# Predictions of a model fitted to DFT for possibly hypothetical materials (not simulated directly)

1. I-42d CuInSe2(110) on P-3m1 CaZn2P2(0001): ML-r2SCAN+rVV10 with HSE06 band edges VBO (CuInSe2 − CaZn2P2) -0.2 eV
2. MgCl2(0001)/Fe2O3(01-12) heterostructure: ML-r2SCAN+rVV10 with HSE06 band edges VBO (MgCl2 − Fe2O3) -2.3 eV
3. CsF(100)/PtS(112) heterostructure: ML-r2SCAN+rVV10 with HSE06 band edges VBO (CsF − PtS) -3.1 eV
4. Mg2NF(101)/CuGaTe2(110) heterostructure: ML-r2SCAN+rVV10 with HSE06 band edges VBO (Mg2NF − CuGaTe2) -1.3 eV
5. Fm-3m LiH(100) on F-43m AlSb(100): ML-r2SCAN+rVV10 with HSE06 band edges VBO (LiH − AlSb) -2.1 eV
6. SnO2(110)/hexagonal Si3N4(0001) heterostructure: ML-r2SCAN+rVV10 with HSE06 band edges VBO (SnO2 − Si3N4) -2.1 eV
7. LaAsTe(100)/BaSnO3(100) heterostructure: ML-r2SCAN+rVV10 with HSE06 band edges VBO (LaAsTe − BaSnO3) 3.2 eV
8. monoclinic HfO2(11-1)/BaS3(001) heterostructure: ML-r2SCAN+rVV10 with HSE06 band edges VBO (HfO2 − BaS3) -1.6 eV
9. BeF2(10-10)/tetragonal GeO2(100) heterostructure: ML-r2SCAN+rVV10 with HSE06 band edges VBO (BeF2 − GeO2) -2.5 eV
10. Pmc21 ScAlN2(110) [wurtzite (10-10)] on Fm-3m CaF2(110): ML-r2SCAN+rVV10 with HSE06 band edges VBO (ScAlN2 − CaF2) 4.8 eV
11. Gd3NbO7(111)/ZnFe2O4(100) heterostructure: ML-r2SCAN+rVV10 with HSE06 band edges (remark: 4f levels left out) VBO (Gd3NbO7 − ZnFe2O4) -0.4 eV
12. BaS(100)/Ag3AsS3(11-20) heterostructure: ML-r2SCAN+rVV10 with HSE06 band edges VBO (BaS − Ag3AsS3) -1.1 eV
13. LaInO3(110)/HfO2(010) (Pbca) heterostructure: ML-r2SCAN+rVV10 with HSE06 band edges VBO (LaInO3 − HfO2) 0.7 eV
14. ZnGeO3(0001)/NdSF(001) heterostructure: ML-r2SCAN+rVV10 with HSE06 band edges (remark: 4f levels left out) VBO (ZnGeO3 − NdSF) -0.6 eV
15. PtS2(0001)/TiS3(001) heterostructure: ML-r2SCAN+rVV10 with HSE06 band edges VBO (PtS2 − TiS3) 0.0 eV
16. Bi2OS2(001)/SrMg2Bi2(0001) heterostructure: ML-r2SCAN+rVV10 with HSE06 band edges VBO (Bi2OS2 − SrMg2Bi2) -1.7 eV
17. I4/mmm SrO2(001) on P4/nmm SnO(001): ML-r2SCAN+rVV10 with HSE06 band edges VBO (SrO2 − SnO) -1.6 eV
18. RbSmS2(11-20)/Cu2ZnSnS4(001) heterostructure: ML-r2SCAN+rVV10 with HSE06 band edges (remark: 4f levels left out) VBO (RbSmS2 − Cu2ZnSnS4) -1.1 eV
19. CdSiAs2(101)/CaTiSiO5(100) heterostructure: ML-r2SCAN+rVV10 with HSE06 band edges VBO (CdSiAs2 − CaTiSiO5) 3.6 eV
20. Ag2BaSnSe4(001)/CsO(010) heterostructure: ML-r2SCAN+rVV10 with HSE06 band edges VBO (Ag2BaSnSe4 − CsO) 0.3 eV
21. F-43m HfPdSn(100) on R-3m RbErS2(10-14): ML-r2SCAN+rVV10 with HSE06 band edges (remark: 4f levels left out) VBO (HfPdSn − RbErS2) 2.3 eV
22. Fm-3m CaF2(110) on I41/amd HfSiO4(101): ML-r2SCAN+rVV10 with HSE06 band edges VBO (CaF2 − HfSiO4) -2.4 eV
23. BeO(10-10)/tetragonal ZrO2(100) heterostructure: ML-r2SCAN+rVV10 with HSE06 band edges VBO (BeO − ZrO2) -0.3 eV
24. P42/mmc PtS(100) on P63/mmc MoTe2(0001): ML-r2SCAN+rVV10 with HSE06 band edges VBO (PtS − MoTe2) 0.3 eV